Machine-learning estimates, not calculations

tetragonal TiAl (101)/palmierite-type Ba3P2O8 (0001) was studied in ML-r²SCAN+rVV10 (remark: this method failed a lab check: work of separation), where its work of separation W_sep equals 0.72 J/m2.
Within ML-r²SCAN+rVV10, bcc V (110)/tetragonal Ni2B (101) is found to have a work of separation W_sep of 5.01 J/m2.
Within ML-r²SCAN+rVV10, tetragonal TiAl (110)/rhombohedral CdCl2 (0001) (remark: this method failed a lab check: work of separation) is found to have a work of separation W_sep of 0.31 J/m2.
Within ML-r²SCAN+rVV10, P63/mmc Cd(0001) on P63/mmc Ru(10-11) is found to have a work of separation W_sep of 2.88 J/m2.
trigonal MgAl2C2 (0001)/cubic K2PtCl6 (111) was studied in ML-r²SCAN+rVV10, where its work of separation W_sep equals 0.91 J/m2.
Fm-3m CaSe(100) on Fm-3m NaBr(100) was studied in ML-r²SCAN+rVV10, where its work of separation W_sep equals 0.69 J/m2.
Within ML-r²SCAN+rVV10, hexagonal Mg (10-10)/monoclinic Nb2Se (100) is found to have a work of separation W_sep of 1.5 J/m2.
Within ML-r²SCAN+rVV10, rhombohedral KTbS2 (0001)/cubic ZrO2 (111) is found to have a work of separation W_sep of 0.23 J/m2.
Within ML-r²SCAN+rVV10, Pnma Cr3C2(001) on Im-3m V(110) is found to have a work of separation W_sep of 5.96 J/m2.
tetragonal TiSb2 (112)/orthorhombic Ca2SnO4 (010) was studied in ML-r²SCAN+rVV10 (remark: this method failed a lab check: work of separation), where its work of separation W_sep equals 2.07 J/m2.
hexagonal Ti (10-10)/monoclinic Pt3Si (110) was studied in ML-r²SCAN+rVV10, where its work of separation W_sep equals 5.22 J/m2.
Within ML-r²SCAN+rVV10, cubic K2Se (110)/foordite SnNb2O6 (100) is found to have a work of separation W_sep of 0.8 J/m2.
Within ML-r²SCAN+rVV10, the TiN (001)/SrMoO4 (112) interface (remark: this method failed a lab check: a work of adhesion's change between two substrates) is found to have a work of separation W_sep of 0.75 J/m2.
the CuZn (110)/RuB2 (110) interface was studied in ML-r²SCAN+rVV10 (remark: this method has passed no lab check, and failed one on pairs that react), where its work of separation W_sep equals 3 J/m2.
Within ML-r²SCAN+rVV10, the RuAl (110)/C49-type TiSi2 (111) interface (remark: this method has passed no lab check, and failed one on pairs that react) is found to have a work of separation W_sep of 3.76 J/m2.
tetragonal Pt3Ge (112)/orthorhombic HfGeTe4 (010) was studied in ML-r²SCAN+rVV10 (remark: this method failed a lab check: work of separation), where its work of separation W_sep equals 0.92 J/m2.